Crystal	Space group	Functional	n_max − n_min
orthorhombic indium lanthanum sulfide (InLaS3)	Cmc21	ML-r²SCAN and r²SCAN+rVV10	0.181
orthorhombic rubidium gold bromide (RbAuBr2)	Ibam	ML-HSEsol, of the electrons alone, at long wavelengths	0.180
monoclinic rhodium nickel vanadium sulfide (Rh2NiVS6)	P21/c	ML-hybrid DFT (HSE06)	0.457
SrYAgS3	C2/m	ML-DFT (r2SCAN)	0.064
tetragonal strontium calcium molybdenum oxide (Sr2CaMoO6)	I4/m	ML-hybrid DFT (HSE06)	0.014
InAl2N3	Cmc21	ML-r²SCANh, of the electrons alone, at long wavelengths	0.049
triclinic CsLiO7S2	P-1	ML-hybrid DFT (HSE06)	0.019
monoclinic BaO3Se	P21/m	ML-DFT (r2SCAN)	0.118